Crystal; Space group; System; Method; Remark; (+/0) donor level above the valence band [eV]
germanium dioxide (GeO2); Pbcn, #60; C-on-O substitution; ML-DD-RSH-CAM; further charges may be stable; 3.2